- Co₃Cd₄MnO₁₂ (R3̄, No. 148), at a temperature of 300 K: ML-r2SCAN+U frequency below which heat is carried (50%) 55 cm-1